Estimated by a model fitted to DFT

diamond-cubic Ge [Fd-3m], vanadium (V, which isn't a vacancy) on Ge's site next to interstitial H by ML-estimated HSE06 -> binding energy (positive if they attract) (vanadium_Ge(-1) + H_i(+1) → vanadium_Ge–H_i(0)) 1.19 eV
Cu2O [Pn-3m], complex of an extra, interstitial Be atom and a N_i interstitial by ML-estimated HSE06 -> pair binding energy (Be_i(+1) + N_i(0) → Be_i–N_i(+1)) 1.99 eV